Properties predicted by machine learning for real and hypothetical materials (not simulated directly)

With ML-DFT-r2SCAN, we obtain for hexagonal FeNiTb (P-62m, no. 189) a C_abs/V of a small sphere in water (400–700 nm) of 14 μm²/μm³.